Values estimated by a neural network for possibly hypothetical materials (not first-principles results):

ML-r2SCAN run on hexagonal LuCsS2 in P6_3/mmc, #194 finished: r2SCAN electronic dielectric constant = 4.73
ML-HSE06, on the structure from r2SCAN run on hexagonal GeC in P6_3mc, #186 finished: optical dielectric constant ε∞ calculated with HSE06 = 6.87